These calculated values have been blurred a little, so none is exact

## monoclinic HfO2, C on the O site next to an extra, interstitial F atom
approximate HSE06 results
remark: C_O–F_i(+4) can rearrange into a lower defect; C_O–F_i(+3) can rearrange into a lower defect; C_O–F_i can rearrange into a lower defect
location of ε(+4/+3) above the valence band edge: 1.31 eV